These calculated values have been blurred a little, so none is exact

| Crystal | System | Theory | Remark | Thermodynamic 0/-1 level above the valence band [eV] |
|---|---|---|---|---|
| monoclinic HfO2 | 1NN complex of interstitial Li with Sc substituting for Hf | approximate HSE06 | some electrons of Sc_Hf–Li_i(-1) may be the host's own | 5.51 |